Estimates, from a fitted model

# ML-estimated formation energy [eV/atom]
SnTl8S6 = -0.39
Bi3Tb4 = -0.96
Rh2S2O7 = -1.12
BaCuBr4 = -1.52
Ti0.9Al0.1 = -0.12
AlTiRh2 = -0.97
Sn2Ti = -0.34
ZrBr4 = -1.58
Ir2Hf = -0.72
PbPtNi2 = -0.11
PbBa3 = -0.49
Be2KF5 = -3.50
Fe2Sr3Se6 = -1.41
Ir5P4 = -0.56
SiGa2 = 0.00
C2/c Ni0.97Co0.03P2 = -0.44
CoNa3NO4 = -1.24
Li0.9In1.1 = -0.28
ZnTeO4 = -1.38
C2/m SrGeAs2O8 = -1.99
Zr3Se4 = -1.54
R32 YGe3Al9 = -0.22
Ni2Ru3 = 0.05
R-3c W11Li6O36 = -2.24
RbBiW2O6 = -1.94
Dy3Sc5 = -0.09
Tl2GeO4 = -1.34
Co2InCr = 0.04
OsNiP3 = -0.48
BiS0.7Se0.3I = -0.39
Al4GeS4 = -0.96
Cr3Sb = -0.05